Machine-learning estimates, not calculations

HfO2 [Pca21], nitrogen at an oxygen site beside nitrogen at an oxygen site by ML-predicted HSE06 => complex binding energy, N_O(+2) + N_O(+2) → N_O–N_O(+4) 2.84 eV